Surrogate-model predictions

compound & theory & remark & ideal work of separation [J/m2] \\
\hline
film of ZrSi(010) on SrNbO3(101) & ML-r2SCAN+rVV10 & - & 1.7 \\
film of PtGe2(010) on ZrSi2(021) & ML-r2SCAN+rVV10 & - & 1.97 \\
film of TaTe4(110) on PbTi3O7(100) & ML-r2SCAN+rVV10 & this method failed a lab check: work of separation & 0.3 \\
film of As(0001) on PtCoO2(0001) & ML-r2SCAN+rVV10 & - & 3.53 \\
film of VN(100) on YbPd(110) & ML-r2SCAN+rVV10 & - & 1.81 \\
film of Pa(110) on AuSn4(010) & ML-r2SCAN+rVV10 & - & 2.3 \\
film of HgIn(11-20) on SrSi6N8(110) & ML-r2SCAN+rVV10 & this method failed a lab check: work of separation & 1.81 \\
film of V2C(110) on SiO2(001) (P41212) & ML-r2SCAN+rVV10 & this method failed a lab check: work of separation & 3.09 \\
film of Yb(110) on OsAl2(001) & ML-r2SCAN+rVV10 & this method failed a lab check: work of separation & 1.85 \\
film of Ir2Si(010) on FeCo(110) & ML-r2SCAN+rVV10 & - & 4.44 \\
film of YSi(111) on CdF2(110) & ML-r2SCAN+rVV10 & this method failed a lab check: work of separation & 2.1 \\
Rh(111) on TiC(001) (rock salt structure) & ML-r2SCAN+rVV10 & this method has passed no lab check, and failed one on pairs that react & 3.63 \\